Estimated by a model fitted to DFT

Calculations on Mo on the Ga sublattice next to a single As vacancy in zinc-blende GaAs (F-43m) with ML-HSE06 yield a binding energy, neutral complex from neutral partners of 1.56 eV.
With ML-HSE06, we obtain for N at a site normally held by O and a single Mn interstitial on neighbouring sites in β-Ga2O3 a binding energy with the Fermi level at the host's own trapped hole's level of -2.78 eV.
With surrogate HSE06, we obtain for the As_N-Ga_Al pair in wurtzite AlN a defect-pair binding energy for As_N(+1) + Ga_Al(0) → As_N–Ga_Al(+1) of 0.19 eV.
With ML-estimated HSE06, we obtain for a complex of a single O interstitial and the Sc_Zr substitutional defect at nearest-neighbour separation in monoclinic ZrO2 a binding energy of the complex formed via Sc_Zr(-1) + O_i(+2) → Sc_Zr–O_i(+1) of 0.83 eV.
Calculations on Y on Mg's site next to interstitial Cr in rock-salt MgO with surrogate HSE06 yield a pair binding energy at total charge +4 of -1.43 eV.
With ML-estimated HSE06, we obtain for substitutional Cl on the P site paired with a single C atom replacing P at nearest-neighbour distance in zinc-blende InP a binding energy of the neutral pair of 1.55 eV.
Calculations on a complex of substitutional Ba on the B sublattice and Cl at a N site in h-BN (P63/mmc) with ML-estimated HSE06 yield a binding energy (positive if they attract) (Fermi level at the valence band's top) of 0.71 eV.
Calculations on a nearest-neighbor pair of interstitial O and Sc replacing a C atom in 4H-SiC with surrogate HSE06 yield a binding energy of the complex formed via Sc_C(+2) + O_i(0) → Sc_C–O_i(+2) of 1.95 eV.
Calculations on a complex of S on the C site and a F atom at an interstitial site in C (Fd-3m) with ML-estimated HSE06 yield a pair binding energy (S_C(0) + F_i(-1) → S_C–F_i(-1)) of 1.03 eV.
Calculations on a complex of a single Nb atom replacing Al and an extra Cl atom between lattice sites at nearest-neighbour separation in α-Al2O3 (R-3c) with ML-estimated HSE06 yield a binding energy (positive if they attract) (Nb_Al(-2) + Cl_i(-1) → Nb_Al–Cl_i(-3)) of 0.54 eV.
Calculations on the first-neighbour pair formed by a single Be atom replacing In and a vacancy on the In sublattice in cubic In2O3 with ML-estimated HSE06 yield a complex binding energy for total charge +1 of 1.45 eV.
Calculations on Mg in place of one Ti atom beside substitutional Fe on the Ti sublattice in rutile TiO2 (P42/mnm) with surrogate HSE06 yield a binding energy (positive if they attract) (Fe_Ti(-1) + Mg_Ti(-2) → Fe_Ti–Mg_Ti(-3)) of -0.1 eV.